crystal; symmetry; case; functional; remark; result
PdSn/AlGaSb2(001) Schottky contact; -; -; ML-r²SCAN with HSE06 band edges; this method failed a lab check; electron barrier height 0.46 eV
GaSn3SbI8Cl4; P-3; -; ML-r²SCAN; -; bulk modulus B_0 8.0 GPa
Au(111)/ML Bi2Te3 contact; -; -; ML-r²SCAN+rVV10 with HSE06 band edges; this method failed a lab check; electron barrier height -0.60 eV
rhombohedral ZnCdGa2S4; #160; -; ML-r²SCAN+rVV10; -; average electron effective mass 0.257 m0
Zn2GeO4; I-42d; Pd on Ge's site; an ML model of the study of a defect (r²SCAN, against HSE06's band edges); further charges may be stable; formation energy of the defect with the Fermi level at mid-gap, under growth conditions that favour it 4.17 eV
monoclinic V2FeNi6; #12; (100) surface; ML-r²SCAN; -; surface energy σ 2.59 J/m²
TiSi2/CdTe(110) Schottky contact; -; -; ML-r²SCAN; -; interfacial energy σ 1.16 J/m²
tetragonal BaIr2As2; #139; (001) surface; ML-r²SCAN+rVV10; -; WF 1.59 eV
amorphous Ta52Ge18Hf16Nb14 oxide; -; -; ML-r²SCAN+rVV10; a learned potential made the glass; elastic modulus 87 GPa
interface of NaxAg1−xTaO3 (x = 0.5) with LaScO3 (substrate: PrScO3(001)); -; -; an ML model of a dielectric-dependent hybrid + spin-orbit coupling; this method failed a lab check; valence band offset E_v(Na0.5Ag0.5TaO3) − E_v(LaScO3) 0.47 eV
rhombohedral Ba2HfSiO6; #160; Co substitutional on Si; ML-r²SCAN with HSE06 band edges; further charges may be stable; acceptor ionization energy (0/1-) 1.41 eV
Co3Ba on top of amorphous Al2O3; -; -; ML-r²SCAN; a learned potential made the glass; unrelaxed W_sep 1.59 J/m²
Hf7ZrO16; P-1; interstitial Hf; ML-DD-RSH-CAM; further charges may be stable; (1+/0) donor level above the valence band 5.54 eV
ScZr3N4; Pm-3m; -; ML-r²SCAN; -; ρ(300 K) 12.8 uOhm cm
rhombohedral Zn3FeInO6; #160; -; ML-r²SCAN+U; without LO-TO splitting; highest-frequency Γ mode without LO–TO splitting 638 cm^-1
I4/m Ti4O5(100) on P-3m1 SnSe2(0001); -; -; ML-r²SCAN+rVV10; this method failed a lab check; separation work 2.48 J/m²